Calculated results with some random noise added

* m-HfO2, S on O's site next to a vacancy of Hf: approximate HSE06 (remark: S_O–v_Hf can rearrange into a lower defect; v_Hf(-4) may not be converged) energy lowering upon pairing, S_O(0) + v_Hf(-4) → S_O–v_Hf(-4) 2.27 eV